Rough figures, taken from calculations and perturbed at random

According to approximate HSE06, the Mg-on-Ga substitution paired with the Ca_Ga substitutional defect at nearest-neighbour distance in β-Ga2O3 in C2/m has a fixed-charge binding energy (q = -1) of 0.12 eV.

At the approximate HSE06 level, a nearest-neighbor pair of an extra, interstitial Li atom and In in place of one Hf atom in monoclinic HfO2 shows a transition level above valence band (+1/0) of -0.23 eV.